Estimated by a model fitted to DFT

tetragonal Mg2NF(001) covered by cubic TiRe(100) was studied in ML-estimated r2SCAN+rVV10 (remark: this method failed a lab check: work of separation), where its work of separation equals 2.12 J/m².

Within ML-estimated r2SCAN+rVV10, orthorhombic MoO3(100) covered by tetragonal TiGa3(101) (remark: this method failed a lab check: work of separation) is found to have a work of separation of 1.69 J/m².

Within ML-estimated r2SCAN+rVV10, monoclinic TaS3(10-1) covered by orthorhombic NiSi(001) is found to have a work of separation of 1.15 J/m².

cubic ZrO2(110) covered by hexagonal C(0001) was studied in ML-estimated r2SCAN+rVV10 (remark: this method failed a lab check: work of separation), where its work of separation equals 0.42 J/m².

Within ML-estimated r2SCAN+rVV10, P4/mmm MnIr(112) on R3c BiAlO3(11-20) (remark: this method failed a lab check: work of separation) is found to have a work of separation of 2.52 J/m².

Within ML-estimated r2SCAN+rVV10, Pm-3m ScPt3(100) on C2/m CuAl(10-1) is found to have a work of separation of 4.41 J/m².

Within ML-estimated r2SCAN+rVV10, cubic K(100) covered by hexagonal CuS(0001) is found to have a work of separation of 1.53 J/m².

orthorhombic Ti3B4(001) covered by rhombohedral PdCoO2(01-12) was studied in ML-estimated r2SCAN+rVV10, where its work of separation equals 3.47 J/m².

cubic BaSnO3(110) covered by hexagonal Os(0001) was studied in ML-estimated r2SCAN+rVV10 (remark: this method failed a lab check: work of separation), where its work of separation equals 2.12 J/m².

Within ML-estimated r2SCAN+rVV10, monoclinic PbTi3O7(001) covered by cubic YNi2(111) (remark: this method failed a lab check: work of separation) is found to have a work of separation of 2.51 J/m².

R-3c IrF3(01-12) on F-43m LiZnN(110) was studied in ML-estimated r2SCAN+rVV10, where its work of separation equals 1.85 J/m².

Fm-3m ZrN(100) on Pm-3n V3Sn(100) was studied in ML-estimated r2SCAN+rVV10, where its work of separation equals 3 J/m².

Within ML-estimated r2SCAN+rVV10, tetragonal FeGa3(001) covered by tetragonal Gd2BiO2(001) (remark: this method failed a lab check: work of separation) is found to have a work of separation of 1.99 J/m².

Rh(001) on SrO(110) (rock salt structure) was studied in ML-estimated r2SCAN+rVV10 (remark: this method failed a lab check: a work of adhesion's change between two substrates), where its work of separation equals 1.72 J/m².

Within ML-estimated r2SCAN+rVV10, hexagonal Ho(10-11) covered by hexagonal AuSn(0001) is found to have a work of separation of 3.24 J/m².

Within ML-estimated r2SCAN+rVV10, tetragonal NbBO4(100) covered by rhombohedral NaRhO2(0001) is found to have a work of separation of 1.33 J/m².